Estimates for ideal, clean interfaces

Formula	Theory	Remark	Result
F-43m CdTe(110)/Fm-3m K2PdCl6(100) junction	ML-estimated r2SCAN+rVV10	-	separation work 0.3 J/m2
R3m RbIO3(11-20)/P21/m ZrSe3(001) junction	ML-estimated r2SCAN+rVV10	-	separation work 0.23 J/m2
I41md NbP(103) on P-3m1 Ta2C(10-10)	ML-estimated r2SCAN+rVV10	-	separation work 4.44 J/m2
Fd-3m PrPt2(110)/Pnma PrScO3(100) junction	ML-estimated r2SCAN+rVV10	this method failed a lab check: work of separation	separation work 1.76 J/m2
interface between Al(111) and KMgF3(110)	ML-estimated r2SCAN+rVV10	this method failed a lab check: a work of adhesion's change between two substrates	ideal work of separation (W_sep) 0.5 J/m2
R-3c LaAlO3(11-20)/P2/c Lu2WO6(001) junction	ML-estimated r2SCAN+rVV10	-	separation work 2.28 J/m2
Cmcm YSi(111)/Pnma PrScO3(100) junction	ML-estimated r2SCAN+rVV10	this method failed a lab check: work of separation	separation work 1.39 J/m2
Fd-3m Bi2Ru2O7(100) on Pm-3m Ni3Ge(110)	ML-estimated r2SCAN+rVV10	-	separation work 2.45 J/m2
Im-3m Fe(110)/P6/mmm LaGa2(10-11) junction	ML-estimated r2SCAN+rVV10	-	separation work 2.84 J/m2
P4132 Mo3Al2C(110)/Fm-3m CeO2(110) junction	ML-estimated r2SCAN+rVV10	this method failed a lab check: work of separation	separation work 2.25 J/m2
P3121 GeO2(10-11) on P3121 Te(10-10)	ML-estimated r2SCAN+rVV10	-	separation work 0.68 J/m2
CoAl(110) on MoN(0001) (δ-MoN structure)	ML-estimated r2SCAN+rVV10	this method has passed no lab check, and failed one on pairs that react	ideal work of separation (W_sep) 3.46 J/m2